Surrogate-model predictions for real and hypothetical materials (not simulated directly)

[ML-r²SCAN] LiCa₃Y₃Hg₃S₁₁ [P1̄]: estimated E_gap = 2.20 eV